Approximate values: calculated results with some random noise added.

Approximate r²SCAN+rVV10 with HSE06 band edges puts the band offset CBM(film) − CBM(substrate) for rhombohedral BaB2O4(11-20) with a hexagonal BN(0001) overlayer at 0.23 eV.
The ε(1+/0) − E_v obtained with approximate PBE0 for a Sr_{Hf} center in monoclinic hafnium oxide (P21/c) (remark: the host may rearrange around Sr_Hf(+1); the host may rearrange around Sr_Hf(0)) is about 1.21 eV.
Approximate HSE06 predicts the segregation energy from bulk Si0.75Ge0.25 for F in an interfacial interstitial site of the Si-on-Si0.75Ge0.25(001) heterostructure (1.66 × 10¹⁴ atoms per square centimeter) (remark: the alloy is an ordered stand-in) to be -0.13 eV.
For the E_b (positive means attraction) for E_F at the CBM of S on O's site next to interstitial Na in alpha-quartz SiO2 (P3221) (remark: the host may rearrange around Na_i(-1)), approximate HSE06 yields about 1.68 eV.
Note that the approximate r²SCAN+rVV10 with HSE06 band edges hole injection barrier for hexagonal TaGe2(0001)/rhombohedral Ga2O3(0001) (remark: this method failed a lab check: a barrier's change between two metals on one substrate) is 2.64 eV.
The short answer is that the approximate r²SCAN+rVV10 W_sep for Cmcm TaB(001) on P63/mmc MoSe2(0001) (remark: this method failed a lab check: work of separation) is 0.87 J/m^2.
